Estimates for ideal, clean interfaces

Formula	Theory	Work of separation [J/m²]
Pm-3m NdB6(111) on P-6m2 TaN(10-11)	surrogate r²SCAN+rVV10	3.01